Machine-learning estimates, not calculations

* HfO2 in Pca21, N on O's site next to a vacancy of Hf: ML-HSE06 (remark: shallow levels aren't counted) (−3/−5) CTL above the VBM 3.08 eV
* wurtzite zinc monoxide in P63mc, Nb replacing Zn paired with Ti replacing Zn: surrogate HSE06 (remark: shallow levels aren't counted) (+4/+3) CTL above the VBM 1.19 eV
* corundum (aluminum(III) oxide), Te replacing O paired with an O monovacancy: ML-HSE06 (remark: shallow levels aren't counted) (+2/+1) CTL above the VBM 3.93 eV
* zinc-blende indium monophosphide, Re replacing In paired with Sn replacing In: ML-predicted HSE06 (remark: shallow levels aren't counted) (+2/+1) CTL above the VBM 0.76 eV
* β-Si3N4 in P63/m, P on Si's site next to S on N's site: ML-HSE06 (remark: shallow levels aren't counted) (0/−2) CTL above the VBM 4.48 eV
* alpha-quartz SiO2 in P3221, F on O's site next to Nb on Si's site: ML-HSE06 (remark: shallow levels aren't counted) (−1/−2) CTL above the VBM 7.04 eV
* hexagonal lanthanum sesquioxide, Al replacing La paired with B replacing La: estimated HSE06 (remark: shallow levels aren't counted) (−3/−4) CTL above the VBM 5.17 eV
* HfZrO4 in Pc, Si on Zr's site next to interstitial Na, an ordered alloy: surrogate HSE06 (remark: shallow levels aren't counted) (+1/0) CTL above the VBM 4.95 eV